Surrogate-model predictions for real and hypothetical materials.

crystal & symmetry & functional & remark & result \\
\hline
In2Ga2SnSb2Se & C2/c & ML-r2SCAN meta-GGA & - & Tr(κL)/3 of the isotopically pure material at room temperature (BTE, r2SCAN functional) 5.5 W m-1 K-1 \\
ScSi & Cmcm & ML-r2SCAN meta-GGA & without LO-TO splitting & top zone-centre optical mode 393 cm^-1 \\
ZrCu5 on 3C-SiC(001) & - & ML-r2SCAN with HSE06 band edges & this method failed a lab check & φBn 0.43 eV \\
amorphous Hf42Zr35Ti23 oxide & - & ML-r2SCAN+rVV10 & a learned potential made the glass & ΔE_form -3.62 eV/atom \\
PbInTe2 & R-3m & ML-DFT (PBEsol) & - & resistivity ρ at 300 K 48 micro-ohm cm \\
Rh(001) in contact with Ta2C(01−12) (anti-CdI2 structure) & - & ML-r2SCAN+rVV10 & this method failed a lab check & work of separation (WoS) 5.06 J/m² \\
Li2Si2O5 & Imm2 & ML-r2SCAN meta-GGA & - & Tr(κL)/3 of the isotopically pure material at room temperature (BTE, r2SCAN functional) 22.0 W m-1 K-1 \\
amorphous SiO2/HfO2 interface modified by an oxide layer of 50 at.% Ge and 50 at.% Ca on a cation basis & - & ML-r2SCAN meta-GGA & a learned potential made the glass; this method failed a lab check; the HfO2 is largely crystalline & threshold voltage shift -0.468 V \\